Learned estimates of DFT results for possibly hypothetical materials (not simulated directly):

Within ML-DFT-r2SCAN, the ZrGe/CdZnTe2(001) interface is found to have a γ_int of 0.54 J m-2.

Within ML-r2SCAN+rVV10, bilayer FeGa2S4 (remark: this method failed a lab check) is found to have a reversible work of separation per unit interface area of 0.263 J m-2.

Within ML-DFT-r2SCAN, the neutral selenium vacancy in Y3SnSe2 in C2/c (Se-rich) is found to have a defect formation enthalpy ΔH_f of 4.74 eV.

Mercury diffusion via vacancies in mercury(II) selenide in P63mc (ion charge: 2, path: the easiest) was studied in ML-r2SCAN+rVV10 on a learned potential's paths, where its migration energy ΔE_m equals 0.68 eV.

Within ML-r2SCAN with HSE06 band edges, the Ta2Ni/AlGaN2(000-1) interface (remark: this method failed a lab check) is found to have an n-type barrier height of 1.78 eV.

Within ML-DFT-r2SCAN, the (10-11) surface of Hf3Zr4TaN8 in R-3m is found to have a work function Φ of 3.31 eV.

CsLuZnF6 in Imma was studied in ML-PBE0, where its high-frequency dielectric constant equals 2.07.

Within ML-r2SCAN with HSE06 band edges, a phosphorus-on-lithium antisite defect in trilithium heptaphosphide in P212121 (in the growth that favours it most) (remark: further charges may be stable) is found to have a formation energy ΔE_f with the Fermi level at the center of the bandgap of 1.63 eV.

Within ML-HSE06+D3, CsPbHCuTe2 in P-4m2 is found to have a heat of formation of -0.41 eV atom⁻¹.

Within an ML model of a dielectric-dependent hybrid + spin-orbit coupling, the β-AlIn0.25Ga0.75O3/β-Al1.5Ga0.5O3 heterojunction, coherently strained to (010)-oriented β-Al0.25Ga1.75O3 (remark: this method failed a lab check) is found to have a CBO (second layer relative to the first layer) of 0.89 eV.

Sr2SnTe2S2 in P21/m was studied in ML-DFT-HSE06, where its estimated band-gap energy equals 1.00 eV.

the Al0.5625Ga0.4375As0.1875P0.8125/Si0.5625Ge0.4375 heterojunction, coherently strained to (001)-oriented GaAs was studied in ML-HSE06 + spin-orbit coupling (remark: this method failed a lab check), where its VBO (first layer relative to the second layer) equals -0.72 eV.

Within ML-r2SCAN+rVV10, amorphous Si62B32Al6 oxynitride with 23% N (remark: a learned potential made the glass) is found to have a Young's modulus of elasticity of 80 GPa.

Within ML-DFT-r2SCAN, NiTi2S4 in Fd-3m is found to have a room-temperature resistivity of 81 μΩ-cm.

Within ML-r2SCAN+rVV10, Cs4AgSbTe6PbS3 in Pc is found to have an orientation-averaged linear expansion coefficient α(300 K) of 26.0 ppm/°C.

Within ML-r2SCAN+rVV10 with HSE06 band edges, a lithium substitutional on mercury in MgHg2CdTe4 in I-42m (remark: further charges may be stable) is found to have a (0/-) level relative to the valence band maximum of 0.02 eV.